Estimates for ideal, clean interfaces

Crystal  Method  Interfacial work of separation [J/m2]
CoGe₂ (110) on PdCoO₂ (011̄2)  surrogate r2SCAN+rVV10  2.4
Rh₂O₃ (010) on NaAlF₄ (010)  surrogate r2SCAN+rVV10  0.4
Mo₅Si₃ (110) on CuS₂ (110)  surrogate r2SCAN+rVV10  3.4
HfTe₃ (001) on WC (101̄0)  surrogate r2SCAN+rVV10  0.6